# Neural-network predictions for real and hypothetical materials (not first-principles results)

We ran ML-r2SCAN on Zn2Si7GeB24 (C2/m) (remark: without LO-TO splitting) and found that its highest optical phonon frequency at Γ is 1004 1/cm.
We ran ML-r²SCAN+rVV10 on triclinic C2H9N4NaO3Se (P-1) (remark: without LO-TO splitting) and found that its highest optical phonon frequency at Γ is 3775 1/cm.
We ran ML-r²SCAN+U on Al2FeRuO7 (P2/m) (remark: without LO-TO splitting) and found that its highest optical phonon frequency at Γ is 804 1/cm.
When Cr2Ga5GeB3 (P42/mmc) is calculated with ML-r2SCAN (remark: without LO-TO splitting), the highest optical phonon frequency at Γ is 748 1/cm.
When rhombohedral SrLaAlO4 (R-3c) is calculated with ML-r2SCAN (remark: without LO-TO splitting), the highest optical phonon frequency at Γ is 780 1/cm.
We ran ML-r2SCAN on Cd2GaTaO6 (Fm-3m) (remark: without LO-TO splitting) and found that its highest optical phonon frequency at Γ is 847 1/cm.
When monoclinic Na3Co3Ge4O14 (Cm) is calculated with ML-r2SCAN (remark: without LO-TO splitting), the highest optical phonon frequency at Γ is 806 1/cm.
We ran ML-HSE06 on CaYAlPbO6 (Pc) (remark: without LO-TO splitting) and found that its highest optical phonon frequency at Γ is 692 1/cm.
We ran ML-PBE0 on triclinic Ra4TiSn3Si4O20 (P-1) (remark: without LO-TO splitting) and found that its highest optical phonon frequency at Γ is 1025 1/cm.
When triclinic FrF5 (P1) is calculated with ML-r2SCAN (remark: without LO-TO splitting), the highest optical phonon frequency at Γ is 790 1/cm.
When Au3Ga2Bi2 (C2/m) is calculated with ML-r2SCAN (remark: without LO-TO splitting), the highest optical phonon frequency at Γ is 179 1/cm.
When triclinic Mg13Si2Se7O10 (P-1) is calculated with ML-r2SCAN (remark: without LO-TO splitting), the highest optical phonon frequency at Γ is 929 1/cm.
When Zn2GaSbO6 (R3) is calculated with ML-r2SCAN (remark: without LO-TO splitting), the highest optical phonon frequency at Γ is 718 1/cm.
When trigonal BiVO2(SeO3)2 (P-3m1) is calculated with ML-r2SCAN (remark: without LO-TO splitting), the highest optical phonon frequency at Γ is 945 1/cm.
When monoclinic K3CoF6 (P2_1/c) is calculated with ML-r²SCAN+U (remark: without LO-TO splitting), the highest optical phonon frequency at Γ is 524 1/cm.
When trigonal Ba3SnGe2O8 (P-3m1) is calculated with ML-r2SCAN (remark: without LO-TO splitting), the highest optical phonon frequency at Γ is 809 1/cm.